Estimates, from a fitted model

For each compound: ML-estimated Debye temperature θ_D [kelvins]; ML-estimated highest phonon frequency [cm⁻¹]; ML-estimated bulk modulus [gigapascals]; ML-estimated elastic modulus [GPa]
Hf₀.₉₄Sc₀.₀₆Al₃ 477 332 105 195
K₂EuF₄ 279 324 36.0 47.0